# Surrogate-model predictions for real and hypothetical materials (not calculations)

With ML-r²SCAN, we obtain for In3SbTe2 in Immm a reflectance dip wavelength of 647 nm.